| crystal | theory | remark | result |
|---|---|---|---|
| AlAs0.875P0.125/In0.3125Al0.625Ga0.0625As on GaAs(001) | ML-HSE06 with spin–orbit coupling | this method failed a lab check | hole barrier from AlAs0.875P0.125 into In0.3125Al0.625Ga0.0625As -0.40 eV |
| InxAl1−xP (x = 0.1875)/In0.1875Al0.125Ga0.6875As0.8125P0.1875 heterojunction, pseudomorphic on GaAs(001) | ML-HSE06 with spin–orbit coupling | this method failed a lab check | hole barrier from In0.1875Al0.8125P into In0.1875Al0.125Ga0.6875As0.8125P0.1875 -0.75 eV |
| In0.125Al0.0625Ga0.8125Sb/InAs1−xPx (x = 0.3125) heterojunction, pseudomorphic on InAs(110) | ML-HSE06 with spin–orbit coupling | this method failed a lab check | hole barrier from In0.125Al0.0625Ga0.8125Sb into InAs0.6875P0.3125 0.77 eV |
| InSb/In0.875Al0.0625Ga0.0625Sb on GaSb(001) | ML-HSE06 with spin–orbit coupling | this method failed a lab check | hole barrier from InSb into In0.875Al0.0625Ga0.0625Sb 0.07 eV |
| InxAl1−xAs (x = 0.75)/In0.25Al0.75As0.875P0.125 heterojunction, pseudomorphic on In0.875Al0.125As(001) | ML-HSE06 with spin–orbit coupling | this method failed a lab check | hole barrier from In0.75Al0.25As into In0.25Al0.75As0.875P0.125 0.09 eV |
| GaN/In0.0625Ga0.9375N on CdS(0001) | ML-HSE06 with spin–orbit coupling | this method failed a lab check | hole barrier from GaN into In0.0625Ga0.9375N 0.01 eV |
| In0.0625Al0.125Ga0.8125N/Al0.4375Ga0.5625N on AlN(10−10) | ML-HSE06 with spin–orbit coupling | this method failed a lab check | hole barrier from In0.0625Al0.125Ga0.8125N into Al0.4375Ga0.5625N 0.40 eV |
| AlAs1−xSbx (x = 0.625)/Si1−xGex (x = 0.90625) heterojunction, pseudomorphic on InP(001) | ML-HSE06 with spin–orbit coupling | this method failed a lab check | hole barrier from AlAs0.375Sb0.625 into Si0.09375Ge0.90625 -0.57 eV |
| InAs/In0.125Al0.875As0.6875Sb0.3125 on GaAs(001) | ML-HSE06 with spin–orbit coupling | this method failed a lab check | hole barrier from InAs into In0.125Al0.875As0.6875Sb0.3125 0.18 eV |
| InAs1−xSbx (x = 0.125)/GaSb heterojunction, pseudomorphic on ZnS0.25Te0.75(110) | ML-HSE06 with spin–orbit coupling | this method failed a lab check | hole barrier from InAs0.875Sb0.125 into GaSb -0.49 eV |
| InxAl1−xAs (x = 0.5625)/ZnTe heterojunction, pseudomorphic on GaSb(110) | ML-HSE06 with spin–orbit coupling | this method failed a lab check | hole barrier from In0.5625Al0.4375As into ZnTe 0.01 eV |
| Hg0.625Mg0.375S/In0.4375Ga0.5625As on InP(001) | ML-HSE06 with spin–orbit coupling | this method failed a lab check | hole barrier from Hg0.625Mg0.375S into In0.4375Ga0.5625As -1.05 eV |
| GaSb/AlxGa1−xSb (x = 0.0625) heterojunction, pseudomorphic on InAs0.625P0.375(001) | ML-HSE06 with spin–orbit coupling | this method failed a lab check | hole barrier from GaSb into Al0.0625Ga0.9375Sb 0.02 eV |
| AlAs1−xPx (x = 0.1875)/InAs1−xPx (x = 0.625) heterojunction, pseudomorphic on GaAs(001) | ML-HSE06 with spin–orbit coupling | this method failed a lab check | hole barrier from AlAs0.8125P0.1875 into InAs0.375P0.625 -0.59 eV |
| InxGa1−xAs (x = 0.875)/InxAl1−xAs (x = 0.125) heterojunction, pseudomorphic on InP(110) | ML-HSE06 with spin–orbit coupling | this method failed a lab check | hole barrier from In0.875Ga0.125As into In0.125Al0.875As 0.49 eV |
| AlxGa1−xSb (x = 0.625)/CdxMg1−xSe (x = 0.125) heterojunction, pseudomorphic on In0.125Al0.875Sb(001) | ML-HSE06 with spin–orbit coupling | this method failed a lab check | hole barrier from Al0.625Ga0.375Sb into Cd0.125Mg0.875Se 1.91 eV |
| In0.5625Al0.1875Ga0.25As/ZnSe heterojunction, pseudomorphic on InAs(110) | ML-HSE06 with spin–orbit coupling | this method failed a lab check | hole barrier from In0.5625Al0.1875Ga0.25As into ZnSe 0.61 eV |
| CdTe/Cd0.3125Mg0.6875Se0.5Te0.5 heterojunction, pseudomorphic on CdS0.375Te0.625(110) | ML-HSE06 with spin–orbit coupling | this method failed a lab check | hole barrier from CdTe into Cd0.3125Mg0.6875Se0.5Te0.5 0.89 eV |
| InAs/GaAs0.125P0.875 on GaP(001) | ML-HSE06 with spin–orbit coupling | this method failed a lab check | hole barrier from InAs into GaAs0.125P0.875 0.94 eV |
| ZnxCd1−xSe (x = 0.4375)/InxAl1−xAs (x = 0.3125) heterojunction, pseudomorphic on In0.5625Ga0.4375As(001) | ML-HSE06 with spin–orbit coupling | this method failed a lab check | hole barrier from Zn0.4375Cd0.5625Se into In0.3125Al0.6875As -0.61 eV |
| In0.3125Al0.125Ga0.5625N/GaN heterojunction, pseudomorphic on ZnO(10−10) | ML-HSE06 with spin–orbit coupling | this method failed a lab check | hole barrier from In0.3125Al0.125Ga0.5625N into GaN 0.11 eV |
| InxGa1−xSb (x = 0.3125)/InxAl1−xAs (x = 0.25) heterojunction, pseudomorphic on InAs(001) | ML-HSE06 with spin–orbit coupling | this method failed a lab check | hole barrier from In0.3125Ga0.6875Sb into In0.25Al0.75As 0.90 eV |
| Ge0.96875Sn0.03125/Ge on GaAs(110) | ML-HSE06 with spin–orbit coupling | this method failed a lab check | hole barrier from Ge0.96875Sn0.03125 into Ge 0.06 eV |
| In0.6875Ga0.3125As/In0.25Ga0.75As0.25Sb0.75 on InAs0.4375P0.5625(001) | ML-HSE06 with spin–orbit coupling | this method failed a lab check | hole barrier from In0.6875Ga0.3125As into In0.25Ga0.75As0.25Sb0.75 -0.61 eV |